Estimates, from a fitted model

ML-estimated electronic dielectric constant
Fe<sub>2</sub>Hf<sub>3</sub>O<sub>8</sub>: 4.15
Dy<sub>2</sub>Zr<sub>2</sub>O<sub>7</sub>: 4.23
Cd<sub>0.9</sub>Mg<sub>0.1</sub>As<sub>2</sub>: 11.1
Ce2Cd3S6: 6.1
Bi<sub>0.3</sub>Lu<sub>0.7</sub>AsO<sub>4</sub> [I4<sub>1</sub>/amd]: 3.74
EuO<sub>4</sub>Ta: 4.40
Bi(BS<sub>2</sub>)<sub>3</sub> [C2]: 6.0
KSc<sub>3</sub>Br<sub>9</sub>Cl: 3.32
Cs<sub>2</sub>Mn<sub>3</sub>P<sub>4</sub>O<sub>10</sub>: 2.89
SrMg<sub>2</sub>P<sub>2</sub>: 6.9
CsMn<sub>2</sub>Cr<sub>2</sub>F<sub>11</sub>: 2.31
SrMo<sub>2</sub>O<sub>5</sub>: 5.5
Ba4Ag8S5Se3: 6.5
Zn4In2S7: 6.1
nitrogen trichloride: 3.45
Ba2ScAlTe5: 7.0
FeO<sub>3.96</sub>RhS<sub>0.04</sub>Zn [Imma]: 5.5
SbP: 23.7
Mg<sub>0.1</sub>Nb<sub>1.9</sub>Pb<sub>1.83</sub>O<sub>6.39</sub>: 5.8
SrLaAlS4: 5.3
Sr<sub>2</sub>Cd<sub>2</sub>Fe<sub>12</sub>As<sub>2</sub>O<sub>27</sub>: 4.75
LaBiTeSe2: 17.4
SmGaO<sub>3</sub>: 4.16
LiCaAs: 7.7